Values estimated by a neural network for possibly hypothetical materials.

ML-HSE06 hybrid DFT predicts that S_i in CsCu2S4V (Ama2) (remark: further charges may be stable) has a trap level Et − Ev (0/-1) of 1.87 eV. ML-r2SCAN+rVV10 with HSE06 band edges gives Y_Sn in ordered MgSnAs1.5P0.5 (C2) (remark: further charges may be stable) a trap level Et − Ev (0/-1) of 0.12 eV.